Properties predicted by machine learning for real and hypothetical materials (not simulated directly):

[ML-r2SCAN+rVV10] AuVO₅ (gold vanadium oxide) (P2₁/m, no. 11): G-modulus = 21.5 GPa
[ML-DFT (r2SCAN)] Cu₂BeSnSe₄ (copper beryllium tin selenide) (I-42m, no. 121): G-modulus = 30.4 GPa
[ML-r2SCAN+rVV10] ZnSn2BiTe3 (P3m1): G-modulus = 15.2 GPa
[ML-DFT (r2SCAN)] Ga₄Bi₃SbAs₄Pd₂₄ (I4mm, no. 107): G-modulus = 38.6 GPa
[ML-DFT (r2SCAN)] HgCu₂Cr₈BeS₁₆ (I-4, no. 82): G-modulus = 36.0 GPa
[ML-r2SCAN+rVV10] ZnPtS₂ (zinc platinum sulfide) (P-4m2, no. 115): G-modulus = 28.1 GPa
[ML-DFT (r2SCAN)] TaCdH₃C₅N₅O₄ (C2, no. 5): G-modulus = 9.5 GPa
[ML-DFT (r2SCAN)] Zr2IrAl3 (R-3m): G-modulus = 99 GPa
[ML-DFT (r2SCAN)] Ta₃TiPtS₈ (tantalum titanium platinum sulfide) (I4/mmm, no. 139): G-modulus = 44.8 GPa
[ML-r2SCAN+D4] SiAg₂Te₃Pd₉W₄ (F-43m, no. 216): G-modulus = 35.2 GPa
[ML-DFT (r2SCAN)] Ga₅Ge₂ (gallium germanide) (Cm, no. 8): G-modulus = 34.3 GPa
[ML-DFT (r2SCAN)] GaIn₅Ag₂K₂Cs₂Te₁₂ (C2/c, no. 15): G-modulus = 9.0 GPa
[ML-r2SCAN+rVV10] CsNa2InGa2Te6 (C2/c): G-modulus = 9.1 GPa
[ML-DFT (r2SCAN)] YMg2As2 (P4/nmm): G-modulus = 34.3 GPa
[ML-r2SCAN+rVV10] Dy₄Sb₃Te (Pm-3m, no. 221): G-modulus = 43.2 GPa
[ML-DFT (r2SCAN)] PdAuBi intermetallic (Cmmm, no. 65): G-modulus = 20.2 GPa